Task: estimate the ML-HSE06 result for an As monovacancy (V(As)) in Mg2Si2As3P [P2_1/c, monoclinic] (remark: further charges may be stable).
Answer: transition level above valence band (+1/0) 0.73 eV

Task: estimate the ML-HSE06 result for H at an interstitial site (H(i)) in BiCuW2O8 (bismuth copper tungsten oxide) [P-1, triclinic] (remark: further charges may be stable).
Answer: transition level above valence band (+1/0) 1.56 eV

Task: estimate the ML-HSE06 result for a Fe atom occupying a Sn lattice site (Fe(Sn)) in Ta-Ru-Pt-Sn compound Ta2RuPtSn2 [I-42d, tetragonal] (remark: further charges may be stable).
Answer: transition level above valence band (+1/0) 0.14 eV

Q: What does ML-HSE06 give for a Cl atom occupying a S lattice site (Cl(S)) in BaS7 (barium sulfide) [C2, monoclinic] (remark: further charges may be stable)?
A: The transition level above valence band (+1/0) is 0.51 eV.

Task: estimate the ML-r2SCAN with HSE06 band edges result for a Mn atom occupying a Mo lattice site (Mn(Mo)) in MoReON3H2 [Pm, monoclinic] (remark: further charges may be stable).
Answer: transition level above valence band (+1/0) 0.32 eV

Q: What does ML-r2SCAN with HSE06 band edges give for a Pt atom occupying a Ge lattice site (Pt(Ge)) in cadmium germanium nitride [I-42d, tetragonal] (remark: further charges may be stable)?
A: The transition level above valence band (+1/0) is 1.56 eV.

Q: What does ML-HSE06 give for interstitial Se in Cd5SeO4 [I-4m2] (remark: further charges may be stable)?
A: The transition level above valence band (+1/0) is 0.60 eV.

Task: estimate the ML-HSE06 result for a F atom occupying an O lattice site (F(O)) in nickel titanate [R3c, rhombohedral] (remark: further charges may be stable).
Answer: transition level above valence band (+1/0) 3.36 eV

Task: estimate the ML-HSE06 result for F on Se's site in GeSe2 [I-42d] (remark: further charges may be stable).
Answer: transition level above valence band (+1/0) 1.09 eV

Task: estimate the ML-HSE06 result for a Zn atom occupying an Al lattice site (Zn(Al)) in CdAl4As4Se [R3m, rhombohedral] (remark: further charges may be stable).
Answer: transition level above valence band (+1/0) 0.08 eV

Q: What does ML-r2SCAN with HSE06 band edges give for a F atom occupying a S lattice site (F(S)) in NdPS [Pnma, orthorhombic] (remark: further charges may be stable; 4f levels left out)?
A: The transition level above valence band (+1/0) is 0.73 eV.

Q: What does ML-HSE06 give for S on F's site in CaSnF6 [R-3] (remark: further charges may be stable)?
A: The transition level above valence band (+1/0) is 3.71 eV.

Q: What does ML-DD-RSH-CAM give for a N monovacancy (V(N)) in Ga14RhSiN16 [P-4, tetragonal] (remark: further charges may be stable)?
A: The transition level above valence band (+1/0) is 2.01 eV.

Task: estimate the ML-r2SCAN with HSE06 band edges result for Sr on Ag's site in Ag2MgO2 [P21212] (remark: further charges may be stable).
Answer: transition level above valence band (+1/0) 1.55 eV

Q: What does ML-r2SCAN with HSE06 band edges give for a F atom occupying an O lattice site (F(O)) in scandium oxide [Ia-3, cubic] (remark: further charges may be stable)?
A: The transition level above valence band (+1/0) is 5.12 eV.

Task: estimate the ML-r2SCAN with HSE06 band edges result for Al on Mg's site in MgF2 [Pbcn] (remark: further charges may be stable).
Answer: transition level above valence band (+1/0) 8.34 eV

Task: estimate the ML-HSE06 result for a Hf antisite on the O site (Hf(O)) in SrCaHfTiO6 [P2_1, monoclinic] (remark: further charges may be stable).
Answer: transition level above valence band (+1/0) 4.23 eV

Q: What does ML-r2SCAN+rVV10 with HSE06 band edges give for a Zr atom occupying an Er lattice site (Zr(Er)) in CsErCdTe3 (cesium erbium cadmium telluride) [Cmcm, orthorhombic] (remark: further charges may be stable; 4f levels left out)?
A: The transition level above valence band (+1/0) is 1.12 eV.

Task: estimate the ML-r2SCAN with HSE06 band edges result for Sb on Sn's site in Ca3SnO [Pm-3m] (remark: further charges may be stable).
Answer: transition level above valence band (+1/0) 0.35 eV

Task: estimate the ML-r2SCAN+rVV10 with HSE06 band edges result for Au on P's site in SrCaP2 [P63mc] (remark: further charges may be stable).
Answer: transition level above valence band (+1/0) 0.20 eV

Q: What does ML-HSE06 give for a Si atom occupying a Ga lattice site (Si(Ga)) in ordered In0.5Ga0.5P [R3m, rhombohedral] (remark: further charges may be stable)?
A: The transition level above valence band (+1/0) is 1.50 eV.

Q: What does ML-HSE06 give for the C self-interstitial (C(i)) in MgB2C2 [Cmce, orthorhombic] (remark: further charges may be stable)?
A: The transition level above valence band (+1/0) is 0.26 eV.

Task: estimate the ML-HSE06 result for the Mg self-interstitial (Mg(i)) in SrCaMgF6 (strontium calcium magnesium fluoride) [P-31c, trigonal] (remark: further charges may be stable).
Answer: transition level above valence band (+1/0) 8.06 eV

Task: estimate the ML-r2SCAN with HSE06 band edges result for a Ge monovacancy (V(Ge)) in Rb2CaGeO4 [I-4, tetragonal] (remark: further charges may be stable).
Answer: transition level above valence band (+1/0) 2.09 eV